A machine-learned model estimated all of the following values to approximate the stated functional; they are not calculations or measurements. Some random noise has been added.

In surrogate HSE, the binding energy associated with the product of an extra gold atom on the monolayer falling into the S monovacancy in 1L WS₂ (remark: all defects neutral) is about 2.5 eV.
In surrogate HSE, the binding energy (neutral pair from neutral constituents, energy cost of separating the pair) associated with interstitial C next to interstitial Pd in HfSiO4 (I41/amd) is 4.5 eV.
The surrogate HSE prediction for the binding energy (positive if they attract) (between neutral defects) of interstitial O complexed with a Si-site vacancy in zircon (ZrSiO4) is 4.8 eV.
When Zr on Sr's site next to interstitial Pd in tetragonal SrTiO3 (I4/mcm) is treated with surrogate HSE, the E<sub>bind</sub> (> 0 is attractive) for neutral pair from neutral constituents is about 2.2 eV.
Based on surrogate HSE, the pairing energy (neutral defects, positive if bound) for F_i-B_i in hexagonal lanthanum(III) oxide (P-3m1, trigonal) is estimated at 4.7 eV.
Property: binding energy of the complex (neutral defects, energy cost of separating the pair); system: chlorine at an interstitial site paired with chlorine substituting for oxygen in C-type Sc2O3; surrogate HSE value: 3.3 eV.
Based on surrogate HSE, the binding energy (positive if they attract) (between neutral defects) for Br on O's site next to Zn on Ga's site in β-Ga2O3 (C2/m) is estimated at 4.03 eV.
Next is a Br dopant on an O site adjacent to an Y dopant on a Sn site in cassiterite (stannic oxide), where surrogate HSE puts the E_bind for neutral pair from neutral constituents (positive means attraction) at 2.9 eV.
For Ag on Ga's site next to Cr on Ga's site in zinc-blende GaAs (F-43m), the surrogate HSE binding energy (positive if they attract) (between neutral defects) is 0.9 eV.
This section concerns a Si–Si defect pair (Si_P–Si_P) in zinc-blende indium phosphide (No. 216), whose E_bind (neutral pair from neutral constituents, positive = bound) in surrogate HSE is 0.24 eV.
For a pair made of a bismuth atom occupying a zinc lattice site and a cobalt atom occupying a zinc lattice site in cubic ZnS, the surrogate HSE binding energy of the complex for neutral defects (energy released on pairing) is 1.5 eV.
Based on surrogate HSE, the E_bind (neutral pair from neutral constituents, positive = bound) for C on O's site next to interstitial Ru in Cu2O (Pn-3m) is estimated at about 2.8 eV.
Checked the surrogate HSE binding energy (drop in energy from two distant neutral defects to one neutral pair) for magnesium on the W sublattice paired with a single arsenic atom replacing Se at nearest-neighbour distance in 1L WSe₂ and got about 0.7 eV.
The surrogate HSE data give the binding energy (positive if they attract) (between neutral defects) for a vacancy on the aluminum sublattice paired with a barium substitutional on aluminum in θ-alumina as about 3.32 eV.
The short answer is that the surrogate HSE E_bind (neutral pair from neutral constituents, positive = bound) for the Cl-Pt pair (Cl_i–Pt_i) in cubic zinc sulfide is 3.08 eV.
As for P on O's site next to interstitial Co in monoclinic ZrO2 (P21/c), the complex binding energy (positive means attraction) for neutral pair from neutral constituents with surrogate HSE comes out at about 2.9 eV.
The surrogate HSE number for the E_b (positive if bound) for neutral pair from neutral constituents of the Sc-W pair (Sc_i–W_Ce) in fluorite CeO2 is 1.3 eV.
